Estimates from a network trained on simulations (not calculations).

| Compound | Space group | Case | Theory | Remark | Result |
|---|---|---|---|---|---|
| tetragonal FeNi12CuZn2 | P4/mmm, tetragonal | (101) slab | an ML model of the study of adsorption in HSE06+D4 (starting from r2SCAN's structures) | - | ΔE_ads(OH) at the HSE06-D4 level -0.59 eV |
| monoclinic Ti2Nb3Ta2 | C2/m, monoclinic | - | ML-DFT (r2SCAN) | - | ΔHf 0.04 eV/atom |
| Mg3GeSe4 | Pmm2 | Mg migration by the vacancy mechanism, charge: 2, path: the easiest | ML-r2SCAN+rVV10 on a learned potential's paths | - | migration barrier 0.75 eV |
| Rb2Hg3I8 | P21/c | - | ML-r2SCAN+rVV10 | - | valence-band hole effective mass 2.26 m_e |
| P42/mnm manganese dioxide (100) with a R-3m cesium oxide (10-14) overlayer | - | - | ML-r2SCAN+rVV10 | this method failed a lab check | work of separation 1.11 J m-2 |
| amorphous La79Y21 oxynitride with 26% N | - | - | ML-r2SCAN+rVV10 | a learned potential made the glass | material density 5.88 g/cm^3 |
| tetragonal BaGe2As2 | P42mc, tetragonal | Mo_As defect | ML-DD-RSH-CAM | further charges may be stable | donor level (1+/0) above Ev 0.07 eV |
| interface between cobalt aluminide (110) and orthorhombic perovskite-type strontium hafnate (001) | - | - | ML-r2SCAN+rVV10 with HSE06 band edges | - | Ec − EF at the interface 2.00 eV |
| orthorhombic Ga2AlN3 | Imm2, orthorhombic | W_N defect | ML-r2SCAN with HSE06 band edges | further charges may be stable | donor level (1+/0) above Ev 2.51 eV |
| a-SrO–Al2O3–Ga2O3 (63 mol% SrO, 19.9 mol% Al2O3, 17.1 mol% Ga2O3) | - | - | ML-hybrid DFT (HSE06) | a learned potential made the glass | predicted Eg (with band tails) 4.52 eV |
| a-HfO2–GeO2–Al2O3 (47.7 mol% HfO2, 38.6 mol% GeO2, 13.6 mol% Al2O3) | - | - | ML-r2SCAN+rVV10 | a learned potential made the glass | material density 6.36 g/cm^3 |
| F-43m AlAs(110) on P21/m Zn3Mo2O9(001) | - | - | ML-r2SCAN+rVV10 | this method failed a lab check | work of separation 1.06 J m-2 |